Neural-network predictions:

ML-r2SCAN meta-GGA run on a-SiO2/a-HfO2 heterostructure with a ternary oxide interlayer of 75 cation% Ag and 25 cation% V (remark: a learned potential made the glass; this method failed a lab check; the HfO2 is largely crystalline) finished: threshold voltage shift ΔVth = -0.843 V